- Y$_{2}$NiGeO$_{6}$ (P2$_{1}$/c): ML-r2SCAN+U hole density of states mass 4.1 m_e
- K$_{2}$IF (P4/nmm): ML-r2SCAN+rVV10 hole density of states mass 5.9 m_e
- Pb$_{2}$CdO$_{2}$IBr (Cm): ML-r2SCAN+rVV10 hole density of states mass 2.17 m_e
- Si$_{2}$H$_{14}$C$_{15}$I$_{2}$O$_{10}$ (P-1): ML-r2SCAN+rVV10 hole density of states mass 7.5 m_e